Machine-learning estimates for known or invented materials (not calculations):

a WN (0001) contact to Ag2GeS3 (100) was studied in ML-r2SCAN+rVV10 with HSE06 band edges (remark: this method failed a lab check), where its barrier height ΦBn equals 0.65 eV.